Surrogate-model predictions

| Crystal | System | Method | Remark | Ε(+3/+2) − E_V [eV] |
|---|---|---|---|---|
| α-Al2O3 | Te at a site normally held by O paired with Si substituting for Al at nearest-neighbour distance | ML-HSE06 | shallow levels aren't counted | 1.29 |